Q: What does ML-r2SCAN give for SiGe (100) contacted by LaRu2?
A: The γ_int is -1.28 J m-2.

Task: estimate the ML-r2SCAN+rVV10 result for Lu8Sc6Bi3Au3O28 (Ibam).
Answer: predicted band gap 1.30 eV